Estimates, from a fitted model

# ML-estimated Young's modulus E [gigapascals]; ML-estimated enthalpy of formation ΔH_f [eV atom⁻¹]
Fe0.97Ni0.03 = 200, 0.01
Ir4O = 300, 0.03
Li2EuGe [Pmmn] = 57, -0.56
EuSn0.2HgGe0.8 = 61, -0.62
Ag2S0.72Se0.28 = 38, -0.12
Si0.84Ti0.16O2 = 110, -3.11
PtH4C5N3 [#14] = 17, 0.17
PrB2 = 250, -0.56
Fe2CN2O2 = 90, -0.70
Sc3B [#223] = 110, -0.41
CuIr3 = 380, 0.03
Cs7Fe6 = 9, 0.23
ZrSbRu = 160, -0.72
Zr0.24Ti0.76B2 [P6/mmm] = 558, -1.07
RbCo3S8O21 = 42, -1.43
EuAu4Bi12 = 44, -0.14